Estimates for ideal, clean interfaces

{"formula": "PdGa (110)/hexagonal NbN (10-12) junction", "xc": "ML-estimated r2SCAN+rVV10", "work of separation [J m-2]": 3.32}